Estimated by a model fitted to DFT

Crystal & Method & Remark & Work of separation [J/m²] \\
\hline
Au(001)/Si-terminated caesium chloride-structured RuSi(111) stack & ML-estimated r²SCAN+rVV10 & this method has passed no lab check, and failed one on pairs that react & 2.8 \\
cubic Xe(111) covered by hexagonal ZnS(10-10) & ML-estimated r²SCAN+rVV10 & - & 0.2 \\
cubic Li2Te(111) covered by rhombohedral Ba3Nb2O8(0001) & ML-estimated r²SCAN+rVV10 & - & 0.7 \\
cubic Ag(111) covered by W(110) [Im-3m] & ML-estimated r²SCAN+rVV10 & - & 3.3 \\
rhombohedral NaRhO2(10-14) covered by monoclinic Lu2Si2O7(110) & ML-estimated r²SCAN+rVV10 & - & 1.2 \\
P6/mmm FeSn(0001) on P63/mmc La(0001) & ML-estimated r²SCAN+rVV10 & - & 2.5 \\
cubic NaCl(100) covered by orthorhombic BaB2Se6(001) & ML-estimated r²SCAN+rVV10 & - & 0.2 \\
Fd-3m SrPd2(111) on P63/mmc Sr(0001) & ML-estimated r²SCAN+rVV10 & - & 1.5 \\
tetragonal PtS(110) covered by orthorhombic Ir2Si(100) & ML-estimated r²SCAN+rVV10 & this method failed a lab check: work of separation & 2.8 \\
cubic ZnFe2O4(100) covered by hexagonal Ru(10-11) & ML-estimated r²SCAN+rVV10 & this method failed a lab check: work of separation & 2.2 \\
cubic LiH(100) covered by tetragonal Ba2ZrO4(001) & ML-estimated r²SCAN+rVV10 & - & 0.7 \\
orthorhombic NiSi(001) covered by hexagonal Ti2GaC(10-10) & ML-estimated r²SCAN+rVV10 & - & 2.6 \\